trigonal VNaTeO6 [P312], at 300 K
functional: ML-r2SCAN+U
100 × τ_4ph⁻¹/τ_total⁻¹ for heat-carrying modes: 9